Surrogate-model predictions

With ML-predicted r2SCAN+rVV10, we obtain for Pm-3m BaSnO₃ (110) covered by I4₁/amd Mo₂N (101) (remark: this method failed a lab check: work of separation) a work of separation W_sep of 2.9 J/m^2.

Calculations on P6₃/mmc Ta₄AlC₃ (0001) covered by Fm-3m Cu (111) with ML-predicted r2SCAN+rVV10 yield a work of separation W_sep of 4.2 J/m^2.

Calculations on Fm-3m Ag(110) on C2/m TiO(20-1) with ML-predicted r2SCAN+rVV10 yield a work of separation W_sep of 1.8 J/m^2.

With ML-predicted r2SCAN+rVV10, we obtain for Pm-3m BaSnO3(100) on P-3m1 CaCd2P2(10-11) a work of separation W_sep of 1.6 J/m^2.

Calculations on R-3 MnTiO₃ (01-12) covered by P6/mmm NbB₂ (11-20) with ML-predicted r2SCAN+rVV10 (remark: this method failed a lab check: work of separation) yield a work of separation W_sep of 1.9 J/m^2.

Calculations on I4/mmm ZrAl₃ (001) covered by Im-3m Na (100) with ML-predicted r2SCAN+rVV10 yield a work of separation W_sep of 1.1 J/m^2.

With ML-predicted r2SCAN+rVV10, we obtain for Pmn2₁ Cu₂ZnSiS₄ (010) covered by Cmcm ScGe (010) (remark: this method failed a lab check: work of separation) a work of separation W_sep of 0.9 J/m^2.

Calculations on Fm-3m Li₂O (111) covered by Im-3m Fe (110) with ML-predicted r2SCAN+rVV10 (remark: this method failed a lab check: work of separation) yield a work of separation W_sep of 0.6 J/m^2.